Learned estimates of DFT results for materials that may not exist (not simulated directly):

crystal; space group; system; method; vacuum work function [eV]
rhombohedral LiGe₈Au₆; R3̄; (101̄0) surface; ML-r²SCAN; 4.5